Estimates for ideal, clean interfaces

film of P4₂/mnm Bi₂MgO₆(100) on P4₂/ncm AuI(001) by surrogate r2SCAN+rVV10 -> work of separation per unit area 0.3 J/m²
film of I4/mmm NbPd₃(101) on P4/mbm Nb₃B₂(100) by surrogate r2SCAN+rVV10 -> work of separation per unit area 5.3 J/m²